## ThAuZn in P63/mmc, (0001) surface
ML-DFT-r2SCAN results
surface energy: 1.29 J/m2

## AlW3O8 in P-1, (-111) surface
ML-r2SCAN+U results
surface energy: 1.46 J/m2

## rhombohedral Zr4MgN5 in R-3m, (01-12) surface plane
ML-DFT-r2SCAN results
surface energy: 1.80 J/m2

## spinel Rh2CuSe4, (311) surface plane
ML-r2SCAN+rVV10 results
surface energy: 1.01 J/m2

## trigonal In2Zn2S5 in P3m1, (11-20) surface plane
ML-r2SCAN+rVV10 results
surface energy: 0.57 J/m2

## AlF3 in R-3c, (10-14) surface
ML-r2SCAN+rVV10 results
surface energy: 1.18 J/m2

## Sc7Mg2 in P-31m, (11-22) surface
ML-DFT-r2SCAN results
surface energy: 1.19 J/m2

## rhombohedral Au7Se3S5 in R3m, (01-12) surface plane
ML-DFT-r2SCAN results
surface energy: 0.26 J/m2